Surrogate-model predictions

crystal; theory; remark; separation work [J m⁻²]
Pb(111) on SnO2(100); surrogate r2SCAN+rVV10; this method failed a lab check: a work of adhesion's change between two substrates; 0.68